Estimated by a model fitted to DFT

When interstitial K next to interstitial Li in monoclinic HfO2 in P21/c is calculated with ML-HSE06 (remark: shallow levels aren't counted), the (2+/0) charge transition level above the VBM is 5.07 eV.